Estimates for ideal, clean interfaces

{"formula": "La (001) coating on ZrSi2 (001) (C49 type)", "xc": "ML-estimated r²SCAN+rVV10", "remark": "this method has passed no lab check, and failed one on pairs that react", "ideal work of separation [J/m2]": 2.4}